Machine-learning estimates, not calculations

| Formula | Method | Remark | Interfacial work of separation [J/m^2] |
|---|---|---|---|
| I41/amd Sn(110) on I4/mcm W5Si3(101) | ML-predicted r2SCAN+rVV10 | - | 2.31 |
| film of AgMg(110) on barium fluoride (111) | ML-predicted r2SCAN+rVV10 | this method failed a lab check: a work of adhesion's change between two substrates | 0.49 |